# Neural-network predictions for materials that may not exist

Crystal; Symmetry; Functional; Formation energy [eV per atom]
Sc5Mn2Ga; Pbca; ML-r²SCAN; -0.2
CPTiV; P6_3mc; ML-r²SCAN; -1.0
ScTiPt2; Cm; ML-r²SCAN; -1.1
Pt5GaP (platinum gallium phosphide); P4/mmm; ML-r²SCAN; -0.5
BaO17Pd3Si2Y4; P2_1/m; ML-HSE; -2.4
Ca2Pd2Ga; Immm; ML-r²SCAN; -0.8
As8HgS; R3m; ML-r2SCAN+rVV10; 0.0
CaLa5O7F3; Cmc21; ML-r²SCAN; -3.8